Estimated by a model fitted to DFT

ML-r2SCAN+rVV10 run on Mn2Au(001) [I4/mmm]/ZrB2(0001) [P6/mmm] junction finished: separation work = 4.74 J/m^2
ML-r2SCAN+rVV10 run on ZrPtGe(001) [Pnma]/CuAu(001) [P4/mmm] junction finished: separation work = 3.46 J/m^2
ML-r2SCAN+rVV10 run on Nb3B4(001) [Immm]/TiAlN2(001) [P4/mmm] [rock salt (100)] junction finished: separation work = 2.96 J/m^2
ML-r2SCAN+rVV10 run on Rb2Te(111) [Fm-3m]/Rb2PbCl6(111) [Fm-3m] junction finished: separation work = 0.42 J/m^2
ML-r2SCAN+rVV10 run on TaSi2(10-11) [P6_422]/PtSn(10-11) [P6_3/mmc] junction finished: separation work = 2.87 J/m^2
ML-r2SCAN+rVV10 run on SnO2(110) [P4_2/mnm]/Ba3As14(010) [P2_1/c] junction finished: separation work = 1.17 J/m^2
ML-r2SCAN+rVV10 run on Zr5Te4(100) [I4/m]/Ni3S2(01-12) [R32] junction finished: separation work = 1.9 J/m^2
ML-r2SCAN+rVV10 run on MoN(10-10) [P6_3mc]/SrZrO3(100) [Pm-3m] junction (remark: this method failed a lab check: work of separation) finished: separation work = 2.18 J/m^2
ML-r2SCAN+rVV10 run on TiAl3(001) [I4/mmm]/XeIF7(001) [I4/m] junction (remark: this method failed a lab check: work of separation) finished: separation work = 3.82 J/m^2
ML-r2SCAN+rVV10 run on Ga2Se3(010) [Cc]/HgCdTe2(100) [P-4m2] [zincblende (110)] junction finished: separation work = 0.38 J/m^2
ML-r2SCAN+rVV10 run on Bi(0001) [R-3m]/CoSn(0001) [P6/mmm] junction finished: separation work = 1.4 J/m^2
ML-r2SCAN+rVV10 run on TiGa3(001) [I4/mmm]/AlInN2(010) [Pmc2_1] [wurtzite (10-10)] junction (remark: this method failed a lab check: work of separation) finished: separation work = 2.56 J/m^2
ML-r2SCAN+rVV10 run on Pa-3 RuSe2(100) on Pnnm RuP2(101) finished: separation work = 2.61 J/m^2
ML-r2SCAN+rVV10 run on CoGa(110) [Pm-3m]/TiO(201) [C2/m] junction finished: separation work = 2.67 J/m^2
ML-r2SCAN+rVV10 run on Na(100) [Im-3m]/SrCl2(110) [Fm-3m] junction (remark: this method failed a lab check: work of separation) finished: separation work = 0.27 J/m^2
ML-r2SCAN+rVV10 run on Pd(001) deposited on Ta-terminated Ta2N(0001) (ε-Fe2N type) (remark: this method has passed no lab check, and failed one on pairs that react) finished: ideal work of separation (W_sep) = 5.96 J/m^2
ML-r2SCAN+rVV10 run on ZnSiO3(100) [C2/c]/LaCrO3(110) [Pnma] junction finished: separation work = 1.8 J/m^2
ML-r2SCAN+rVV10 run on P-4m2 AlInP2(001) [zincblende (100)] on Fm-3m MgS(100) finished: separation work = 0.45 J/m^2
ML-r2SCAN+rVV10 run on Ru7B3(0001) [P6_3mc]/HfSe2(0001) [P-3m1] junction (remark: this method failed a lab check: work of separation) finished: separation work = 1.64 J/m^2
ML-r2SCAN+rVV10 run on Pd20Te7(01-12) [R-3]/LaRh(001) [Cmcm] junction finished: separation work = 2.72 J/m^2
ML-r2SCAN+rVV10 run on MoSi2(101) [I4/mmm]/GdGaO3(100) [Pnma] junction (remark: this method failed a lab check: work of separation) finished: separation work = 1.46 J/m^2
ML-r2SCAN+rVV10 run on Pm-3m Ni3Si(110) on P42/mnm V8N(100) finished: separation work = 5.53 J/m^2
ML-r2SCAN+rVV10 run on La(111) on TiAl-ended Ti3AlC(001) (antiperovskite structure) (remark: this method has passed no lab check, and failed one on pairs that react) finished: ideal work of separation (W_sep) = 2.18 J/m^2
ML-r2SCAN+rVV10 run on P4/mmm CuAu(110) on R-3m Bi(01-12) finished: separation work = 1.57 J/m^2